Surrogate-model predictions for possibly hypothetical materials

| Crystal | Space group | Theory | Remark | Result |
|---|---|---|---|---|
| non-crystalline Ge–Si–Se (55 at.% Ge, 13 at.% Si and 32 at.% Se) | - | ML-r2SCAN meta-GGA | a learned potential made the glass | static dielectric constant 17.6 |
| non-crystalline Sb–Te–Se (22 at.% Sb, 11 at.% Te and 67 at.% Se) | - | ML-r2SCAN+rVV10 | a learned potential made the glass | Young's modulus of elasticity 17.9 GPa |
| AgFeW2O8 | P2/c | ML-r2SCAN+U | - | m$_{e}$* 10.3 mₑ |
| Hg$_{2}$CdSSe$_{2}$ | Pmmn, no. 59 | ML-r2SCAN+rVV10 | - | shear modulus of elasticity 11.4 GPa |